Sc vacancy hopping in rhombohedral Sc2Se3 (scandium(III) selenide) (R-3m, rhombohedral) (ion charge: 3, path: the easiest) was studied in ML-HSE06 on a learned potential's paths, where its migration energy equals 1.24 eV. Within ML-r²SCAN on a learned potential's paths, Pb migration by the vacancy mechanism in FePb2 (I4/mcm) (path: the easiest) is found to have a migration energy of 0.40 eV. Sb_i diffusion in monoclinic CsSbSe3 (P21, monoclinic) (ion charge: 2, path: the easiest) was studied in ML-r²SCAN+rVV10 on a learned potential's paths, where its migration energy equals 0.42 eV. Within ML-r²SCAN on a learned potential's paths, Ba migration by the vacancy mechanism in Ba5Si2N6 (C2/m) (charge: 3, path: the easiest) is found to have a migration energy of 0.89 eV. Cd migration by the vacancy mechanism in CdBi2 (P43212) (charge: 2, path: the easiest) was studied in ML-HSE06 on a learned potential's paths, where its migration energy equals 0.66 eV. Within ML-HSE06 on a learned potential's paths, F migration by the vacancy mechanism in Sr3Nd(SiN2)2F5 (Cm) (charge: -1, path: the easiest) is found to have a migration energy of 0.63 eV. Within ML-r²SCAN on a learned potential's paths, La vacancy hopping in rhombohedral LaNiO (R-3m, rhombohedral) (ion charge: 3, path: the easiest) is found to have a migration energy of 1.81 eV. Se migration by the vacancy mechanism in Sb2Se3 (Pnma) (charge: -2, path: the easiest) was studied in ML-HSE06 on a learned potential's paths, where its migration energy equals 0.60 eV. Within ML-r²SCAN+rVV10 on a learned potential's paths, Se_i diffusion in rhombohedral AsLaSeY (R3m, rhombohedral) (path: the easiest) is found to have a migration energy of 0.89 eV. Within ML-r²SCAN on a learned potential's paths, Er vacancy hopping in monoclinic ErO4Rh (P21/c, monoclinic) (ion charge: 3, path: the easiest) is found to have a migration energy of 2.34 eV. Within ML-HSE06 on a learned potential's paths, Na_i diffusion in trigonal Co2Na14O9 (P-3, trigonal) (ion charge: 1, path: the easiest) is found to have a migration energy of 0.58 eV. K_i diffusion in tetragonal CdKLiTe2 (I-4m2, tetragonal) (ion charge: 1, path: the easiest) was studied in ML-HSE06 on a learned potential's paths, where its migration energy equals 0.17 eV.